Ac3La8PmPo12 [R-3m, no. 166] by ML-r2SCAN → optical absorption per unit volume of a small spherical particle in water between 400 and 700 nm 14.1 μm²/μm³
LaScAl2 [P4/mmm, no. 123] by ML-r2SCAN → optical absorption per unit volume of a small spherical particle in water between 400 and 700 nm 14.0 μm²/μm³
La2YInO [P4/mmm] by ML-r²SCAN+rVV10 → optical absorption per unit volume of a small spherical particle in water between 400 and 700 nm 22.3 μm²/μm³
LaMg2TaPt3 [C2/m] by ML-r2SCAN → optical absorption per unit volume of a small spherical particle in water between 400 and 700 nm 18.0 μm²/μm³
Y2Pd4AlSi3 [P-4m2] by ML-r2SCAN → optical absorption per unit volume of a small spherical particle in water between 400 and 700 nm 25.8 μm²/μm³
MgRuPtSn [Pmmm, no. 47] by ML-r2SCAN → optical absorption per unit volume of a small spherical particle in water between 400 and 700 nm 16.3 μm²/μm³
Ho2LaRh9 [R-3m, no. 166] by ML-r2SCAN → optical absorption per unit volume of a small spherical particle in water between 400 and 700 nm 12.7 μm²/μm³
AlSbO [I4/mmm] by ML-r2SCAN → optical absorption per unit volume of a small spherical particle in water between 400 and 700 nm 27.1 μm²/μm³
V6GeSi [Pm-3] by ML-r2SCAN → optical absorption per unit volume of a small spherical particle in water between 400 and 700 nm 10.4 μm²/μm³
Ti5NiMg4 [P4/mmm, no. 123] by ML-r2SCAN → optical absorption per unit volume of a small spherical particle in water between 400 and 700 nm 17.0 μm²/μm³
Y3AuSn7 [Amm2] by ML-r2SCAN → optical absorption per unit volume of a small spherical particle in water between 400 and 700 nm 12.5 μm²/μm³
La6Zn12InGe3Bi [I4/mmm, no. 139] by ML-r²SCAN+rVV10 → optical absorption per unit volume of a small spherical particle in water between 400 and 700 nm 13.8 μm²/μm³
Ba2LaCu2 [P4/mbm] by ML-r2SCAN → optical absorption per unit volume of a small spherical particle in water between 400 and 700 nm 26.0 μm²/μm³
GaPdAs2 [P4/nmm, no. 129] by ML-r2SCAN → optical absorption per unit volume of a small spherical particle in water between 400 and 700 nm 14.6 μm²/μm³
Pd4Au3Ga2 [C2/m, no. 12] by ML-r2SCAN → optical absorption per unit volume of a small spherical particle in water between 400 and 700 nm 22.8 μm²/μm³
Ti3Ag2Ir [Cmmm, no. 65] by ML-r2SCAN → optical absorption per unit volume of a small spherical particle in water between 400 and 700 nm 16.6 μm²/μm³
ReSb2S [P1, no. 1] by ML-r2SCAN → optical absorption per unit volume of a small spherical particle in water between 400 and 700 nm 7.87 μm²/μm³
Sc4SiAs2S [P2/m, no. 10] by ML-r²SCAN+rVV10 → optical absorption per unit volume of a small spherical particle in water between 400 and 700 nm 14.5 μm²/μm³
Ru2MoSi [P4/mmm] by ML-r2SCAN → optical absorption per unit volume of a small spherical particle in water between 400 and 700 nm 8.57 μm²/μm³
Ta2TiPt2 [I4/mmm, no. 139] by ML-r2SCAN → optical absorption per unit volume of a small spherical particle in water between 400 and 700 nm 12.3 μm²/μm³
Mg2Pd4Ag2Al [I4/mmm, no. 139] by ML-r2SCAN → optical absorption per unit volume of a small spherical particle in water between 400 and 700 nm 27.6 μm²/μm³
ScAu3 [I4/mmm] by ML-r2SCAN → optical absorption per unit volume of a small spherical particle in water between 400 and 700 nm 19.2 μm²/μm³
VWMn2Fe2AlSi [P-4m2, no. 115] by ML-r2SCAN → optical absorption per unit volume of a small spherical particle in water between 400 and 700 nm 6.42 μm²/μm³
Ca3PdPt3 [Cmcm, no. 63] by ML-r2SCAN → optical absorption per unit volume of a small spherical particle in water between 400 and 700 nm 18.3 μm²/μm³
NbNi4Rh [F-43m, no. 216] by ML-r2SCAN → optical absorption per unit volume of a small spherical particle in water between 400 and 700 nm 9.9 μm²/μm³
YIn3CoSi4P2 [P3m1, no. 156] by ML-r2SCAN → optical absorption per unit volume of a small spherical particle in water between 400 and 700 nm 10.1 μm²/μm³
Y2CuSe4 [P21/m] by ML-r2SCAN → optical absorption per unit volume of a small spherical particle in water between 400 and 700 nm 9.7 μm²/μm³
Sr3Pt8Ag [R-3m, no. 166] by ML-r2SCAN → optical absorption per unit volume of a small spherical particle in water between 400 and 700 nm 18.6 μm²/μm³
Y2MgIr4Rh2 [P63/mmc, no. 194] by ML-r2SCAN → optical absorption per unit volume of a small spherical particle in water between 400 and 700 nm 13.1 μm²/μm³
Sc2TiIr3 [Cmmm, no. 65] by ML-r2SCAN → optical absorption per unit volume of a small spherical particle in water between 400 and 700 nm 13.2 μm²/μm³
Mg11In17Fe3Pt [P6/mmm, no. 191] by ML-r2SCAN → optical absorption per unit volume of a small spherical particle in water between 400 and 700 nm 9.3 μm²/μm³
Mg3Nb12Ti [P4/mmm] by ML-r2SCAN → optical absorption per unit volume of a small spherical particle in water between 400 and 700 nm 13.4 μm²/μm³